Learned estimates of DFT results for real and hypothetical materials (not simulated directly)

formula, functional, remark, electron barrier from the first layer into the second [eV]
In0.3125Al0.6875P/Ga on GaAs(110), ML-HSE06 + spin-orbit coupling, this method failed a lab check, -0.03